Estimates, from a fitted model

Columns: ML-estimated atomic volume [Å³]; ML-estimated highest phonon frequency ω_max [cm^-1]; ML-estimated melting point [K]; ML-estimated Debye temperature θ_D [kelvin]; ML-estimated bulk modulus K [GPa]
orthorhombic titanium thallium selenide TiTl2Se3 [Pnma] is 26.8 307 970 140 26.5
ErPd2Ge2 is 17.73 268 1600 263 124
CaBNO is 11.82 1858 1700 515 92
Cs6FHo21O34 is 16.04 661 2400 337 109
CoPb2S2O9 [P-1] is 13.25 1219 1100 298 53
potassium yttrium copper selenide KY2CuSe4 is 25.3 216 1500 241 49.7
TbF3O5P9H2 is 17.02 1903 690 276 21.8
hexagonal lithium iron nitride Li2.63Fe0.37N [P6/mmm] is 10.88 684 1200 612 57
KGd2ZnSn2HN4 is 16.39 1067 1200 295 68
Mo2H4Se4Br5O6 is 19.78 2131 470 166 14.8
yttrium niobium germanide YNb6Ge6 is 17.42 325 2100 443 159
Eu3Nb6Tl2H2Pb is 20.1 556 1400 232 88
InPt8 intermetallic is 15.37 190 1800 231 253
lithium gallium iodide LiGaI4 is 37.2 308 610 132 13.7
Ge4GaH12N is 12.88 2373 350 235 12.1
BaNa2SiSe4 is 27.4 430 1200 207 29.7